ML-r²SCAN shifted to the HSE06 gap gives lithium barium rhenium oxide (LiBa2ReO6) (space group No. 14) a birefringence at long wavelengths of 0.0111.
ML-r²SCAN+U shifted to the HSE06 gap gives Li4MnSiO6 (space group C2) a birefringence at long wavelengths of 0.110.